The (2-1-12) surface of Mg7Zr2 [P-31m] was studied in ML-RPBE, where its DFT-RPBE CO adsorption energy equals -1.70 eV.
Within ML-r2SCAN+rVV10 with HSE06 band edges, the hexagonal MoTe2(0001)/tetragonal HgCdTe2(001) [zincblende (100)] heterojunction is found to have a valence-band edge of MoTe2 above that of HgCdTe2 of -0.21 eV.
amorphous HfSiO4 covered by Y3Ir was studied in ML-r2SCAN (remark: a learned potential made the glass), where its work of separation W_sep without relaxation equals 2.67 J m⁻².
rhombohedral CdCl2(0001)/monoclinic V2O5(001) was studied in ML-r2SCAN+rVV10 (remark: this method failed a lab check), where its interface separation energy equals 0.13 J m⁻².
MgV2GaCu6O13 [P-1] was studied in ML-r2SCAN+U, where its m_h* equals 9.8 m_e.
Within ML-r2SCAN, Ti6Pd5Rh3Te [#5] is found to have a ΔH_f of -0.67 eV atom⁻¹.
Within ML-r2SCAN, DyO2H2Br [#11] (remark: 4f levels left out) is found to have an estimated energy gap of 4.50 eV.
In6Au5 [#15] was studied in ML-r2SCAN, quasi-harmonic to first order, where its r²SCAN orientation-averaged coefficient of linear thermal expansion at 300 K equals 18.2 ppm/K.
NaH4Be(NaH3)F3·NaH3 [P212121] was studied in ML-r2SCAN+rVV10, where its ΔH_f equals -1.06 eV atom⁻¹.
MnRb2GeBr6 [#225] was studied in ML-r2SCAN+U+rVV10, where its m_h* equals 0.71 m_e.
HfCs2Se3 (110) [#63] (from the bulk band edges) was studied in ML-r2SCAN+rVV10, where its ionisation energy equals 3.83 eV.
the 1T-TaS2–1L Bi2Se3 interface was studied in ML-r2SCAN+rVV10, where its ideal work of separation (unrelaxed) equals 0.27 J m⁻².
amorphous Ge17Sb21Se24Te38 was studied in an ML model of a learned potential, where its dens. equals 5.29 g/cm3.
Within ML-r2SCAN+rVV10, the interface between Cu3Au(111) and Ta2Si(112) (CuAl2 type) (remark: this method failed a lab check) is found to have a work of interfacial separation per unit area of 3.41 J m⁻².
NbCsO3 (001) [#12] was studied in ML-r2SCAN, where its ionisation energy equals 4.38 eV.
Ac4Be3O9 [I213] was studied in ML-HSE06, on the structure from r2SCAN, where its high-frequency dielectric constant equals 3.63.